Estimated by a model fitted to DFT

We ran surrogate HSE06 on the (Si$_{\mathrm{Hf}}$ + K$_{\mathrm{i}}$) complex in monoclinic HfO$_{2}$ and found that its association energy (isolated defects minus complex) for Fermi energy at mid-gap is 0.9 eV.